Estimates for ideal, clean interfaces

compound  functional  remark  work of separation [J/m2]
R-3m Bi4Se3(0001) on R-3 La4Ti3O12(0001)  ML-r²SCAN+rVV10  this method failed a lab check: work of separation  0.37
Pnma Nb2C(011) on P42/mnm Ti2N(210)  ML-r²SCAN+rVV10  -  3.73
Hf2Te(001) [C2/m]/Sr3P2O8(01-12) [R-3m]  ML-r²SCAN+rVV10  this method failed a lab check: work of separation  1.14
K2S3(010) [Cmc21]/CuBS2(101) [I-42d]  ML-r²SCAN+rVV10  -  0.7
CuI(10-10) [P63mc]/RbN3(001) [I4/mcm]  ML-r²SCAN+rVV10  -  0.21
Mo(110) [Im-3m]/BiTaO4(010) [Pnna]  ML-r²SCAN+rVV10  this method failed a lab check: work of separation  1.01
R-3m CuInO2(01-12) on I41/amd HfSiO4(100)  ML-r²SCAN+rVV10  -  1.45
Ca2AsI(0001) [R-3m]/Al4C3(0001) [R-3m]  ML-r²SCAN+rVV10  -  0.22